# Learned estimates of DFT results for known or invented materials (not simulated directly)

BiSrO3 (R-3c, no. 167)
functional: ML-GGA-PBEsol
resistivity ρ at 300 K: 42.5 μΩ·cm

Cu3Hf on top of amorphous SiO2
functional: ML-r²SCAN
remark: a learned potential made the glass; this method failed a lab check
metal gate effective work function: 4.00 eV

Ca2Ra2GeSe2 (Fdd2, no. 43)
functional: ML-r2SCAN+rVV10
compression modulus: 33.1 GPa

LaGaxLu1−xO3 (x = 0.5)/LaxBi1−xGaO3 (x = 0.5) interface (substrate: SrSnO3(001))
functional: an ML model of a dielectric-dependent hybrid + spin-orbit coupling
remark: this method failed a lab check
valence band discontinuity ΔE_v (positive if higher in the first layer): -0.36 eV

Fddd TiSi2 (111) contact on R-3m RbTbTe2 (10-14)
functional: ML-r2SCAN+rVV10 with HSE06 band edges
remark: this method failed a lab check; 4f levels left out
n-type SBH: 0.85 eV

InAgScCa (F-43m, no. 216)
functional: ML-r²SCAN
estimated bandgap energy: 0.00 eV

Sn (I41/amd, no. 141), isolated Ca impurity
functional: ML-r²SCAN
solution energy E_sol (elemental solute reference): -1.11 eV

(11-20) Pd6Sn8ScTm3 surface (P-6, no. 174)
functional: ML-RPBE
OH adsorption energy using the revised PBE functional of Hammer, Hansen and Nørskov: -1.49 eV

Ta5Be2Cr5NiMo2 (Cm)
functional: ML-r²SCAN
estimated bandgap energy: 0.00 eV

I-42d SiO2 (001)/P-3m1 SnSe2 (0001)
functional: ML-r2SCAN+rVV10 with HSE06 band edges
valence band discontinuity ΔE_v (positive if higher in the film): -2.97 eV

SnSeClF (P1)
functional: ML-r2SCAN+rVV10
estimated bandgap energy: 1.76 eV

B-terminated W2B (001) covered by Ca (001)
functional: ML-r2SCAN+rVV10
remark: this method failed a lab check
interfacial work of separation: 2.22 J m-2

Si0.6875Ge0.25Sn0.0625/Hg0.25Cd0.1875Mg0.5625S on In0.75Ga0.25P(110)
functional: ML-HSE06 + spin-orbit coupling
remark: this method failed a lab check
conduction band discontinuity ΔE_c (positive if higher in the second layer): -0.08 eV

Nb3HfC3 (P4bm, no. 100)
functional: ML-GGA-PBEsol
compression modulus: 252 GPa

MgSe/Cd0.3125Mg0.6875Se on GaSb(110)
functional: ML-HSE06 + spin-orbit coupling
remark: this method failed a lab check
conduction band discontinuity ΔE_c (positive if higher in the second layer): -0.41 eV

FeNb5Na6S17O12 (C2/c, no. 15)
functional: ML-r²SCAN
E_form: -1.62 eV/atom

Mg2NbRh3 (P4/mmm)
functional: ML-r²SCAN
compression modulus: 147 GPa

film of amorphous Nd0.7Zr0.3O1.2N0.3 on Ge
functional: ML-r2SCAN with hybrid band edges
remark: a learned potential made the glass; this method failed a lab check; 4f levels left out
CBO (insulator minus the semiconductor): 2.04 eV

Si1−xGex (x = 0.28125)/Si interface (substrate: Ge(110))
functional: ML-HSE06 + spin-orbit coupling
remark: this method failed a lab check
valence band discontinuity ΔE_v (positive if higher in the first layer): 0.14 eV

ZnCaSi2 (Cmcm, no. 63)
functional: ML-r²SCAN
ħω_p: 4.64 eV

In0.25Ga0.75As0.3125Sb0.6875/In0.6875Al0.3125As0.8125Sb0.1875 interface (substrate: InP(001))
functional: ML-HSE06 + spin-orbit coupling
remark: this method failed a lab check
conduction band discontinuity ΔE_c (positive if higher in the second layer): -0.20 eV

(11-21) Sn3Pt2IrY3 surface (P-62m, no. 189)
functional: ML-r²SCAN
γ_surf: 1.25 J m-2

amorphous Si74Ge26 oxynitride with 30% N
functional: ML-r2SCAN with HSE06's shift
remark: a learned potential made the glass; this method failed a lab check
estimated E_Tauc: 4.60 eV

MnBa2S3 (Cmcm, no. 63)
functional: ML-r2SCAN+rVV10
shear modulus G: 24.2 GPa

InxAl1−xSb (x = 0.1875)/ZnS1−xTex (x = 0.75) interface (substrate: GaSb(001))
functional: ML-HSE06 + spin-orbit coupling
remark: this method failed a lab check
conduction band discontinuity ΔE_c (positive if higher in the second layer): -0.32 eV

InCaNiHf (F-43m, no. 216)
functional: ML-r²SCAN
ħω_p: 4.32 eV

Mn2TiS4 (Cm)
functional: ML-r²SCAN
remark: without LO-TO splitting
ω_max(Γ): 348 1/cm

P63mc CdSe(11-20) on Pa-3 RuTe2(100)
functional: ML-r2SCAN+rVV10 with HSE06 band edges
valence band discontinuity ΔE_v (positive if higher in the film): -0.31 eV

(11-20) KVB2O6 surface (R-3, no. 148)
functional: ML-r²SCAN
ionization potential (IP): 6.86 eV

RaLa2ZnS5 (I4/mcm), temperature: 300
functional: ML-r²SCAN
average LTC at room temperature excluding isotope scattering, from r2SCAN Boltzmann transport calculations: 1.34 W/(m K)

P-6m2 WC(10-10) on P-3m1 SrZn2As2(0001)
functional: ML-r2SCAN+rVV10 with HSE06 band edges
remark: this method failed a lab check
n-type SBH: 0.77 eV

TeO2 (100) covered by Bi (0001)
functional: ML-r2SCAN+rVV10
remark: this method failed a lab check
interfacial work of separation: 0.22 J m-2